Task: estimate the ML-HSE06, on the structure from r²SCAN result for Mn2Mo3O8 (space group P63mc).
Answer: optical permittivity ε_opt 5.91

Task: estimate the ML-DFT-HSE06 result for CdNa₈Sb₂O₁₀ (space group P1̄, No. 2).
Answer: optical permittivity ε_opt 3.01

Q: What does ML-DFT-r2SCAN give for Pb₈Ga₃Cs₃Se₆S₁₄ (space group P1̄, No. 2)?
A: The high-frequency dielectric constant ε_∞ (r2SCAN) is 6.49.

Q: What does ML-r²SCAN and r²SCAN+rVV10 give for Al₂Y₂SrCs₄S₉ (space group Imma, No. 74)?
A: The optical permittivity ε_opt is 4.20.

Task: estimate the ML-DFT-r2SCAN result for Sr₃B₂Se₆ (space group C2/c, No. 15).
Answer: optical permittivity ε_opt 4.91

Q: What does ML-r²SCAN+rVV10 and HSE06 give for C₁₂H₁₀O₂ (space group P2₁/c, No. 14)?
A: The optical permittivity ε_opt is 3.19.

Q: What does ML-DFT-r2SCAN give for NaClO3 (space group Pnma)?
A: The high-frequency dielectric constant ε_∞ (r2SCAN) is 2.36.

Task: estimate the ML-DFT-r2SCAN result for MgSrB₂O₅ (space group P2₁/c, No. 14).
Answer: optical permittivity ε_opt 2.74

Task: estimate the ML-DFT-r2SCAN result for olivine-type MgLiAsO₄.
Answer: optical permittivity ε_opt 2.85

Task: estimate the ML-DFT-HSE06 result for LaLu2Ge2MoClO11 (space group Pnma).
Answer: optical permittivity ε_opt 3.63

Task: estimate the ML-DFT-r2SCAN result for CdCu₂GeTeS₃ (space group Cm, No. 8).
Answer: optical permittivity ε_opt 9.6

Q: What does ML-DFT-HSE06 give for Ca2FeSb2O8 (space group C2/c)?
A: The optical permittivity ε_opt is 3.49.

Task: estimate the ML-DFT-r2SCAN result for VYO₄ (space group I4̄, No. 82).
Answer: optical permittivity ε_opt 3.48

Q: What does ML-DFT-r2SCAN give for Ba₄SiTe₂ (space group Pc, No. 7)?
A: The optical permittivity ε_opt is 9.5.

Q: What does ML-DFT-r2SCAN give for Sr2NdCu2Sb2S8 (space group Pbam)?
A: The optical permittivity ε_opt is 8.6.

Task: estimate the ML-r²SCAN and r²SCAN+rVV10 result for BiMgBa₂₄P₂₁ (space group P2₁2₁2₁, No. 19).
Answer: optical permittivity ε_opt 8.5

Task: estimate the ML-DFT-r2SCAN result for Ti₁₅PbO₃₂ (space group P4̄m2, No. 115).
Answer: optical permittivity ε_opt 5.82

Task: estimate the ML-DFT-HSE06 result for Cu₂Ti₈Hf₂Na₄O₂₃ (space group P4/nmm, No. 129).
Answer: optical permittivity ε_opt 4.30

Q: What does ML-DFT-r2SCAN give for Zn₅Sc₁₂Se₇S₁₆ (space group Cm, No. 8)?
A: The optical permittivity ε_opt is 7.30.

Q: What does ML-DFT-r2SCAN give for Cd3Ga2AgIrS8 (space group P21/c)?
A: The high-frequency dielectric constant ε_∞ (r2SCAN) is 6.67.

Task: estimate the ML-DFT-r2SCAN result for Tl₂Mg₃Te₂S₂ (space group R3̄m, No. 166).
Answer: high-frequency dielectric constant ε_∞ (r2SCAN) 8.2

Q: What does ML-r²SCAN+U+rVV10 and PBEsol+U give for Tl2VNiPb2Cl12 (space group P312)?
A: The optical permittivity ε_opt is 4.54.

Q: What does ML-DFT-HSE06 give for Ba2Mg7F18 (space group Ia-3)?
A: The optical permittivity ε_opt is 2.08.

Q: What does ML-DFT-r2SCAN give for Cs2Rb2Cd3GeTe7 (space group P212121)?
A: The high-frequency dielectric constant ε_∞ (r2SCAN) is 5.73.